Surrogate-model predictions (not simulated directly):

[ML-r2SCAN] film of Nb3Be on a-Al2O3 (remark: a learned potential made the glass; this method failed a lab check): effective work function = 3.89 eV
[ML-r2SCAN] CoMo on amorphous HfO2 (remark: a learned potential made the glass; this method failed a lab check): effective work function = 4.06 eV
[ML-r2SCAN] film of Co3Zr on a-SiO2 (remark: a learned potential made the glass; this method failed a lab check): effective work function = 3.85 eV
[ML-r2SCAN] InTc on amorphous HfO2 (remark: a learned potential made the glass; this method failed a lab check): effective work function = 4.00 eV
[ML-r2SCAN] film of W3Sb on a-HfO2, with 4.5 interfacial O atoms per nm² (remark: a learned potential made the glass; this method failed a lab check): effective work function = 4.53 eV
[ML-r2SCAN] largely disordered Hf3Be on amorphous ZrO2 with 4.5 O/nm² between them (remark: a learned potential made the glass; this method failed a lab check): effective work function = 3.54 eV
[ML-r2SCAN] film of Tl3Sc on a-ZrO2 (remark: a learned potential made the glass; this method failed a lab check): effective work function = 3.62 eV
[ML-r2SCAN] film of CaOs on a-ZrO2 (remark: a learned potential made the glass; this method failed a lab check): effective work function = 3.57 eV
[ML-r2SCAN] film of MnTc on a-ZrO2 (remark: a learned potential made the glass; this method failed a lab check): effective work function = 4.21 eV
[ML-r2SCAN] film of largely disordered Ni3Hf on a-Al2O3 (remark: a learned potential made the glass; this method failed a lab check): effective work function = 3.94 eV
[ML-r2SCAN] film of crystalline Cr3Be on a-ZrO2 (remark: a learned potential made the glass; this method failed a lab check): effective work function = 3.92 eV
[ML-r2SCAN] film of Au3Nb on a-SiO2 (remark: a learned potential made the glass; this method failed a lab check): effective work function = 4.55 eV
[ML-r2SCAN] film of Fe3Mo on a-Al2O3, with 7 interfacial O atoms per nm² (remark: a learned potential made the glass; this method failed a lab check): effective work function = 5.29 eV
[ML-r2SCAN] film of Nb3La on a-ZrO2, with 4.5 interfacial O atoms per nm² (remark: a learned potential made the glass; this method failed a lab check): effective work function = 3.54 eV
[ML-r2SCAN] film of largely disordered CdPt on a-Al2O3 (remark: a learned potential made the glass; this method failed a lab check): effective work function = 4.62 eV
[ML-r2SCAN] film of crystalline HfC on a-SiO2 (remark: a learned potential made the glass; this method failed a lab check): effective work function = 4.30 eV